Estimated by a model fitted to DFT

Formula; Theory; Remark; Work of separation [J/m²]
orthorhombic CaTi2O4(001)/zircon-type ZrSiO4(110); estimated r²SCAN+rVV10; this method failed a lab check: work of separation; 1.39
hexagonal PtSn(10-11)/cubic ZrIr3(100); estimated r²SCAN+rVV10; -; 3.61